# Learned estimates of DFT results for materials that may not exist

Within ML-r²SCAN, the ZnCrF7 (001) surface [Imma] (from the bulk band edges) is found to have an ionization potential of 9.27 eV.
the Rb4GeO4 (010) surface [P-1] (from the bulk band edges) was studied in ML-r²SCAN, where its ionization potential equals 2.88 eV.
The (101) surface of CuAlSe2 [P42/m] (from the bulk band edges) was studied in ML-HSE06, where its ionization potential equals 6.41 eV.
the MgBe4Te5 (11-20) surface [R3m] (from the bulk band edges) was studied in ML-HSE06, where its ionization potential equals 5.40 eV.
Within ML-r²SCAN, the wurtz-stannite Cu2MgSiSe4 (010) surface (from the bulk band edges) is found to have an ionization potential of 5.11 eV.
Within ML-r²SCAN, the Cs2BeH4 (10-11) surface [R3] (from the bulk band edges) is found to have an ionization potential of 4.42 eV.
Within ML-r²SCAN, the Zn3BaO4 (010) surface [Pmn2_1] (from the bulk band edges) is found to have an ionization potential of 5.04 eV.
Within ML-r²SCAN, the (100) surface of CaC2O5 [C2/c] (from the bulk band edges) is found to have an ionization potential of 7.43 eV.
Within ML-r²SCAN, the (10-11) facet of K4Ru(NO2)6 (potassium hexanitroruthenate(II)) [R-3] (from the bulk band edges) is found to have an ionization potential of 5.48 eV.
Within ML-HSE06, the GeTaO4 (11-20) surface [R-3c] (from the bulk band edges) is found to have an ionization potential of 7.52 eV.
the Ba2NbMoO6 (110) surface [Fm-3m] (from the bulk band edges) was studied in ML-r²SCAN+U, where its ionization potential equals 4.53 eV.
the chalcopyrite Ga0.5Al0.5P (101) surface (from the bulk band edges) was studied in ML-HSE06, where its ionization potential equals 5.67 eV.
Within ML-r²SCAN+rVV10, the SrSb2F12 (001) surface [P-1] (from the bulk band edges) is found to have an ionization potential of 11.07 eV.
Within ML-HSE06, the Rb3Ta3O6(LaO3)2 (10-11) surface [P-62m] (from the bulk band edges) is found to have an ionization potential of 5.86 eV.
Within ML-HSE06, the LuCd2SbO6 (01-12) surface [R3] (from the bulk band edges) is found to have an ionization potential of 7.01 eV.
the C9H9N5O (110) surface [P-1] (from the bulk band edges) was studied in ML-HSE06, where its ionization potential equals 6.30 eV.
Within ML-HSE06, the (201) surface of BaY2F8 [C2/m] (from the bulk band edges) is found to have an ionization potential of 10.13 eV.
the GdSeF (101) surface [P4/nmm] (from the bulk band edges) was studied in ML-r²SCAN, where its ionization potential equals 5.90 eV.
Within ML-r²SCAN+rVV10, the BiAs3S6 (10-1) surface [P2_1/m] (from the bulk band edges) is found to have an ionization potential of 5.39 eV.
Within ML-r²SCAN+rVV10, the Si4Se9 (100) surface [P2_1] (from the bulk band edges) is found to have an ionization potential of 5.90 eV.
Within ML-r²SCAN, the (010) surface of CdZnS2 [Cm] (from the bulk band edges) is found to have an ionization potential of 6.20 eV.
the C8H8N2OS (301) surface [P-1] (from the bulk band edges) was studied in ML-r²SCAN, where its ionization potential equals 5.54 eV.
the Ho(TeO3)I (101) surface [Pnma] (from the bulk band edges) was studied in ML-r²SCAN (remark: 4f levels left out), where its ionization potential equals 6.90 eV.
the Sc2SeO2 (010) surface [Immm] (from the bulk band edges) was studied in ML-r²SCAN, where its ionization potential equals 5.59 eV.
The (001) surface of SrLuCsSe3 [Cmcm] (from the bulk band edges) was studied in ML-HSE06, where its ionization potential equals 4.80 eV.
Within ML-HSE06, the (010) facet of Co2GeO4 (cobalt orthogermanate) [Pnma] (from the bulk band edges) is found to have an ionization potential of 6.70 eV.
Within ML-r²SCAN, the Nd3SmPa4O16 (001) surface [P-4m2] (from the bulk band edges) (remark: 4f levels left out) is found to have an ionization potential of 6.18 eV.
The (001) surface of ZnAgYTe3 [P21/m] (from the bulk band edges) was studied in ML-r²SCAN+rVV10, where its ionization potential equals 5.24 eV.
The (001) surface of HoCrO3 [Pnma] (from the bulk band edges) was studied in ML-HSE06 (remark: 4f levels left out), where its ionization potential equals 5.94 eV.
The (10-10) surface of HoCo(CN)6 [P63/mmc] (from the bulk band edges) was studied in ML-HSE06 (remark: 4f levels left out), where its ionization potential equals 8.78 eV.
Within ML-HSE06, the (01-12) facet of CaZrS3 (calcium zirconium sulfide) [R-3] (from the bulk band edges) is found to have an ionization potential of 6.20 eV.
Within ML-HSE06, the (11-1) facet of MoO2(TeO3) [P2_1/c] (from the bulk band edges) is found to have an ionization potential of 8.14 eV.